Hint: Cs2ReH6 (cesium rhenium hydride) has an ML-estimated highest phonon frequency of 1863 cm^-1.
Recall that the ML-estimated highest phonon frequency of ZnBi2O4 (zinc bismuth oxide) is 616 cm⁻¹.
Using Ba0.98Sr0.02VS3 (barium strontium vanadium sulfide)? Its ML-estimated highest optical phonon frequency is 403 cm^-1.
The ML-estimated highest optical phonon frequency of Gd2I4S is generally given as 301 cm⁻¹.